Calculated results with some random noise added

approximate HSE06 gives Ti on the Hf sublattice paired with substitutional Y on the Hf site at nearest-neighbour distance in HfO2 (Pca21) a binding energy (positive if they attract) (Ti_Hf(-1) + Y_Hf(-1) → Ti_Hf–Y_Hf(-2)) of 0.04 eV.
approximate HSE06 gives Mg on Zr's site next to Nb on Zr's site in monoclinic ZrO2 an energy of the -2/-3 transition above the valence band top of 5.13 eV.
approximate HSE06 gives As_N with a neighbouring V_N carrying total charge +1 in cubic BN a migration barrier (in all three dimensions) of 7.71 eV.
approximate HSE06 predicts that the F_C-Si_C complex in 4H-SiC has a pair binding energy at total charge 0 of 1.35 eV.
approximate HSE06 predicts that a complex of a single Ge atom replacing Al and one Zr atom in place of a host Al atom at nearest-neighbour separation in corundum (Al2O3) has a ε(+2/0) referenced to the valence band edge of 4.64 eV.
approximate HSE06 predicts that a nearest-neighbor pair of the O vacancy and a Ga atom occupying a Hf site in HfZrO4 (Pc) (an ordered alloy) has a complex binding energy for total charge +1 of 1 eV.
approximate HSE06 gives a P atom occupying a N site next to a N interstitial in wurtzite GaN (remark: P_N–N_i(+5) has rearranged away from the named sites; P_N–N_i(+5) may not be converged; P_N–N_i(+3) has rearranged away from the named sites; the host may rearrange around P_N–N_i(+5)) a E(+5/+3) − E_VBM of 0.18 eV.
approximate HSE06 predicts that substitutional Sn on the Si sublattice beside B substituting for Si in α-quartz SiO2 (remark: the host may rearrange around B_Si–Sn_Si(+1)) has a +1/0 charge-state transition energy above the VBM of -0.86 eV.